Estimates, from a fitted model

# ML-estimated a lattice parameter [Å]; ML-estimated average atomic volume [Å³]; ML-estimated ΔH_f [eV/atom]; ML-estimated Debye temperature θ_D [K]
Bi2AuH6 (Fm-3m, #225) 6.4 14.98 0.19 156
GaZn2Ge2 (I4/mmm, #139) 4.99 18.39 -0.01 271
NASICON-type KZr2As3O12 8.3 15.87 -2.4 396
LiTi2GdO6 (P4mm, #99) 4.15 11.15 -3.3 537
Mn2.99Cd0.01NiN0.87 (Pm-3m, #221) 3.86 11.71 -0.28 417
Br6PbRb2 (Fm-3m, #225) 10.7 34.8 -1.3 117
I4/mmm AlRh2Ti 5.40 14.04 -1.0 414
Yb2SnAu2 (P42/mnm, #136) 7.4 23.0 -0.8 175
R3c Mn4P3 7.9 12.88 -0.56 457
AuRuCu4 (F-43m, #216) 5.74 12.95 0.06 280
ordered RbNa0.5Li0.5F3 (Fm-3m, #225) 7.5 15.23 -2.5 265
RbLaMg2Br2O3 (R32, #155) 4.64 21.6 -2.8 260
Si8Y3 (P-31m, #162) 6.8 18.00 -0.48 468
PrRh4Si12 (Im-3, #204) 8.6 15.27 -0.53 463
HfAlTe2 (Fm-3m, #225) 5.96 24.5 -0.70 222
KHo0.8Pr0.2O2 (R-3m, #166) 3.70 16.43 -3.1 385